ML estimates for possibly hypothetical materials (not simulated directly)

[an ML model of the study of a defect (r2SCAN+rVV10, against HSE06's band edges)] cubic ZrTh7N8H8 in No. 216, C-on-N substitution (remark: further charges may be stable): defect's formation energy in mid-gap, under the growth that favours it = 1.23 eV
[ML-r2SCAN] CsLa3TaBi6 in Pmm2 (remark: without LO-TO splitting): top optical phonon = 160 cm⁻¹
[ML-r2SCAN+rVV10] bilayer RbIrSO3F3 (remark: this method failed a lab check): work of separation = 0.258 J/m²
[ML-r2SCAN] monoclinic Fe5Nb6Sc3Li2O28 in No. 8: mean lattice thermal conductivity with one isotope of each element at 300 K by the Boltzmann equation in r2SCAN = 4.2 W/(m K)
[ML-r2SCAN+rVV10] YSiBON glass (17.4 at.% Y, 17.8 at.% Si, 1.9 at.% B, 59.8 at.% O and 3.1 at.% N) (remark: a learned potential made the glass): density = 3.87 g/cm³
[ML-r2SCAN] cubic ZnSi2Au in No. 225: energy of formation = 0.22 eV per atom
[ML-r2SCAN+rVV10] tin silicon gallium oxide glass (Sn0.6Si0.26Ga0.14O1.93) (remark: a learned potential made the glass): Young's modulus = 102 GPa
[ML-PBEsol] Ti4AlAuCS in P4mm: energy of formation = -0.84 eV per atom